Surrogate-model predictions

{"formula": "Cr(110) on top of Nb-terminated NbB₂(0001)", "xc": "surrogate r2SCAN+rVV10", "remark": "this method has passed no lab check, and failed one on pairs that react", "interfacial work of separation [J/m2]": 4.8}
{"formula": "Pm-3n V3Si(111) on Fm-3m Ag(111)", "xc": "surrogate r2SCAN+rVV10", "interfacial work of separation [J/m2]": 2.5}
{"formula": "Fm-3m TbTe(100) on C2/m MnPS3(001)", "xc": "surrogate r2SCAN+rVV10", "remark": "this method failed a lab check: work of separation", "interfacial work of separation [J/m2]": 0.7}
{"formula": "TiH₂(101) [I4/mmm]/TiRu(110) [Pm3̄m]", "xc": "surrogate r2SCAN+rVV10", "interfacial work of separation [J/m2]": 3.3}
{"formula": "Ta₂C(011̄1) [P3̄m1]/Zr₅Ge₃(101̄0) [P6₃/mcm]", "xc": "surrogate r2SCAN+rVV10", "interfacial work of separation [J/m2]": 3.6}
{"formula": "PmPo(100) [Fm3̄m]/HfMo₂(110) [Fd3̄m]", "xc": "surrogate r2SCAN+rVV10", "interfacial work of separation [J/m2]": 2.4}
{"formula": "Rh(111) on top of YTaO₄(1̄11)", "xc": "surrogate r2SCAN+rVV10", "remark": "this method failed a lab check: a work of adhesion's change between two substrates", "interfacial work of separation [J/m2]": 1.2}
{"formula": "CuAu(101) on top of Li-terminated LiAlO₂(101)", "xc": "surrogate r2SCAN+rVV10", "remark": "this method failed a lab check: a work of adhesion's change between two substrates", "interfacial work of separation [J/m2]": 0.5}
{"formula": "Ca(001) on Ga2O3(010) (β-gallia structure)", "xc": "surrogate r2SCAN+rVV10", "remark": "this method failed a lab check: a work of adhesion's change between two substrates", "interfacial work of separation [J/m2]": 3.1}
{"formula": "TiRu(111) [Pm3̄m]/ZnS(111)A [F4̄3m]", "xc": "surrogate r2SCAN+rVV10", "remark": "this method failed a lab check: work of separation", "interfacial work of separation [J/m2]": 2.5}
{"formula": "Ia-3 Lu2O3(110) on Pm-3m TlCl(110)", "xc": "surrogate r2SCAN+rVV10", "interfacial work of separation [J/m2]": 1.1}
{"formula": "Im-3m Nb(110) on R-3m Bi2Te3(0001)", "xc": "surrogate r2SCAN+rVV10", "remark": "this method failed a lab check: work of separation", "interfacial work of separation [J/m2]": 2.1}
{"formula": "HoTl(100) [Pm3̄m]/CoSn₂(110) [I4/mcm]", "xc": "surrogate r2SCAN+rVV10", "interfacial work of separation [J/m2]": 2.8}
{"formula": "P21/m ZrTe3(10-1) on I-42d CuInS2(110)", "xc": "surrogate r2SCAN+rVV10", "remark": "this method failed a lab check: work of separation", "interfacial work of separation [J/m2]": 0.6}
{"formula": "Fm-3m NdS(100) on Fm-3m Co2MnGa(110)", "xc": "surrogate r2SCAN+rVV10", "interfacial work of separation [J/m2]": 1.9}
{"formula": "Pt₆Si₅(001) [P2₁/m]/Y₄C₅(100) [Pbam]", "xc": "surrogate r2SCAN+rVV10", "interfacial work of separation [J/m2]": 2.7}